Machine-learning estimates, not calculations

surrogate HSE06 run on monoclinic HfO2, single Cu interstitial adjacent to interstitial Li finished: binding energy (positive if they attract) (Cu_i(-1) + Li_i(-1) → Cu_i–Li_i(-2)) = 0.32 eV
ML-HSE06 run on 3C-SiC, 1NN complex of B substituting for C with Cd at a site normally held by C finished: binding energy (positive if they attract) (Fermi level at the valence band's top) = 1.13 eV